Estimated by a model fitted to DFT

Task: estimate the ML-r2SCAN+rVV10 result for Pm-3m TiRe(100) on Pnma IrSi(010).
Answer: work of separation 4.55 J/m²

Task: estimate the ML-r2SCAN+rVV10 result for a rutile IrO2(101)/tetragonal CdAs2(100) junction (remark: this method failed a lab check: work of separation).
Answer: work of separation 1.37 J/m²